Estimates, from a fitted model

For each compound: ML-estimated lattice thermal conductivity [W/(m K)]; ML-estimated formation energy [eV/atom]
TaSb4O8, 1.40, -1.84
iron tin phosphide (Fe3SnP), 4.27, -0.23
Nd3Tl3P4S16, 0.68, -1.04
Al5Te8Au [P-42c], 1.49, -0.54
In-Sn-Rh compound InSnRh, 1.99, -0.47
MgEuSiSe4, 1.34, -1.39
CoGe2Sb2Te6Se2, 0.73, -0.19
Sr-Eu-Sn compound SrEuSn, 1.22, -0.80
Sc-Au-Pb compound ScAuPb, 5.3, -0.67
TiSiO, 14.8, -1.91
cesium magnesium arsenide (CsMgAs), 2.01, -0.80
indium tin selenide (InSnSe3), 1.19, -0.50
aluminum phosphide (Al0.97P0.03), 5.1, -0.09
Ca0.98Fe4Sb11.9592N0.1208, 1.55, -0.18
Ag2BeGeS4, 0.88, -0.53
cadmium mercury magnesium telluride (Cd2Hg2MgTe5), 0.79, -0.46